Properties predicted by machine learning for known or invented materials:

Calculations on tetragonal TaGaIr2 in I4/mmm, no. 139 with ML-r2SCAN meta-GGA yield an interband ε2 (1.25 eV) of 21.2.